Machine-learning estimates, not calculations

Compound  Functional  Remark  W_sep [J/m²]
orthorhombic Ca₂Si(011) on monoclinic Lu₂WO₆(001)  estimated r²SCAN+rVV10  -  1.79
hexagonal Ti₂AlC(0001) on cubic CdTe(110)  estimated r²SCAN+rVV10  this method failed a lab check: work of separation  2.26
P63mc BeO(11-20) on Fm-3m Li3Sb(110)  estimated r²SCAN+rVV10  -  0.5
tetragonal V₃S(110) on cubic YRh₂(110)  estimated r²SCAN+rVV10  -  3.5
Cr(110)/Sn-terminated Ti₂SnC(0001) (211 MAX structure) interface  estimated r²SCAN+rVV10  this method has passed no lab check, and failed one on pairs that react  3.1
Fm-3m Pt(110) on I-42d CuAlTe2(110)  estimated r²SCAN+rVV10  this method failed a lab check: work of separation  2.54
orthorhombic ZrSi(001) on orthorhombic Ca₂Si(001)  estimated r²SCAN+rVV10  this method failed a lab check: work of separation  1.39
rhombohedral RbTmS₂(0001) on orthorhombic YCuS₂(001)  estimated r²SCAN+rVV10  -  0.52
tetragonal TiGa₃(101) on cubic K(110)  estimated r²SCAN+rVV10  -  1.12
cubic Co₂FeAl(100) on orthorhombic BaH₂(100)  estimated r²SCAN+rVV10  this method failed a lab check: work of separation  1.79
Fd-3m ZrW2(110) on P212121 BaSiO3(001)  estimated r²SCAN+rVV10  this method failed a lab check: work of separation  1.2
cubic NdPt₂(110) on cubic TaN(100)  estimated r²SCAN+rVV10  -  2.38
Mg(0001)/NiGe(011) (MnP structure) interface  estimated r²SCAN+rVV10  this method has passed no lab check, and failed one on pairs that react  1.92
cubic ZnSe(110) on orthorhombic NdScO₃(100)  estimated r²SCAN+rVV10  -  1.18
cubic Ta(110) on tetragonal Rb₂CaH₄(001)  estimated r²SCAN+rVV10  this method failed a lab check: work of separation  0.55
tetragonal ZnSnSb₂(110) on cubic AgI(110)  estimated r²SCAN+rVV10  -  0.68
Pb(001) on TiSi2(001) (C54 structure)  estimated r²SCAN+rVV10  this method has passed no lab check, and failed one on pairs that react  1.28
cubic Co₂FeAl(100) on cubic CaF₂(111)  estimated r²SCAN+rVV10  this method failed a lab check: work of separation  0.72
cubic Co₂MnSi(111) on tetragonal NbAs(101)  estimated r²SCAN+rVV10  -  3.6
orthorhombic Ag₂BaSnS₄(001) on cubic CsAu(110)  estimated r²SCAN+rVV10  -  0.45
cubic Ag(100) on orthorhombic Ni₂Si(001)  estimated r²SCAN+rVV10  -  2.38
Nb(110) on Al-ended Nb2AlC(0001) (211 MAX structure)  estimated r²SCAN+rVV10  this method has passed no lab check, and failed one on pairs that react  4.08
Pm-3m NbRh3(111) on I4/mcm TiSb2(112)  estimated r²SCAN+rVV10  -  3.31
orthorhombic MoP₂(111) on orthorhombic Ga(100)  estimated r²SCAN+rVV10  -  1.7